According to ML-DFT (r2SCAN), a (221) slab of GaSc3N4 in P-43m has an ionization potential (IP) of 3.79 eV.
At the ML-DFT (r2SCAN) level, Zn7Au4Mg3 in C2/m shows a predicted electronic band gap of 0.00 eV.
According to ML-DFT (r2SCAN), V(O)⁰ in Fe2Ca3O7 in P21 (μ_O at the O-rich limit) has an E_f of 1.06 eV.
At the ML-r2SCAN+rVV10 level, amorphous Sn0.53Ge0.24Si0.11Te0.12 (remark: a learned potential made the glass) shows a density ρ of 5.61 g cm⁻³.